Surrogate-model predictions

We ran ML-HSE06 on a copper–lanthanum defect pair (Cu_{Si}–La_{Si}) in disilicon dinitride oxide [Cmc2₁] and found that its binding energy (Cu_{Si}⁰ + La_{Si}⁰ -> (Cu_{Si}–La_{Si})⁰, positive = bound) is 1.35 eV.